Approximate values from a learned model for known or invented materials (not simulated directly):

Within ML-r²SCAN, Cd2Na4O11Sm2Zn4 (P21) is found to have a mean electron effective mass of 0.37 electron masses.

Cu with Mn in solid solution (850 K) was studied in ML-r²SCAN, where its free energy of segregation to grain boundaries equals -0.23 eV.

Within ML-r²SCAN, Ca3TiO5 (P4/mbm) is found to have a hole mass of 1.59 m_e.

Within ML-r²SCAN, Co4Se6TiU (P63/m) is found to have a resistivity at 300 K of 155 μΩ cm.

Interstitial Ge in BaO4Sn3 (P-62c) was studied in an ML model of the study of a defect (r2SCAN, against HSE06's band edges) (remark: further charges may be stable), where its defect's formation energy in mid-gap, under the growth that favours it equals 3.36 eV.

An isolated Al impurity in Ga (Fd-3m) was studied in ML-r²SCAN, where its heat of solution from its element equals 0.23 eV.

Within ML-r2SCANh, BaBi4CdO8 (Imm2) is found to have an electronic permittivity of 5.13.

Within ML-HSE06 + SOC, the In0.8125Ga0.1875As0.375P0.625–GaAs heterointerface, coherently strained to (001)-oriented GaAs (remark: this method failed a lab check) is found to have a hole barrier from the first layer into the second of -0.07 eV.

Within ML-r2SCAN+rVV10, HgS2TeZn2 (Cmc21) is found to have a mean lattice thermal conductivity with one isotope of each element at 300 K by the Boltzmann equation in r2SCAN of 1.76 W/(m K).

Within ML-r²SCAN, Al8Ir8MoSc3Y6(2-11) surface (P1) is found to have a surface energy of 1.63 J/m².

BaZnSbTe4 (C2) (at 300 K) was studied in ML-r²SCAN, where its isotopically pure lattice thermal conductivity equals 0.45 W/(m K).

Within ML-r²SCAN, C12H16MgO8 (P21/c) is found to have an electronic permittivity by r2SCAN of 2.59.

Within ML-r²SCAN, Cu4Ni4Sr3 (I-43m) is found to have a plasma frequency of 2.33 eV.

Within ML-HSE, KLiNi2F6 (R3) is found to have a predicted band gap of 6.21 eV.

A substitutional B atom in Si (P21/m) (optimal growth conditions for forming the defect) was studied in ML-r2SCAN with HSE06 band edges (remark: further charges may be stable), where its formation energy with Fermi level in mid gap equals 0.70 eV.

Ir2Pt2Ga (Immm) was studied in ML-r²SCAN, where its bulk modulus equals 272 GPa.